Compound & Space group & System & Method & Remark & Result \\
\hline
GeSiS₃ & P2₁/c, #14 & silicon self-interstitial, growth conditions giving the lowest defect formation energy & ML-r²SCAN+rVV10 with HSE06 band edges & further charges may be stable & defect formation energy at the valence band maximum (q = 0) 3.19 eV \\
BaSrZr3Mo2O10 & Fm-3m & - & ML-r²SCAN+U & - & single-crystal elastic constant C44 77.9 GPa \\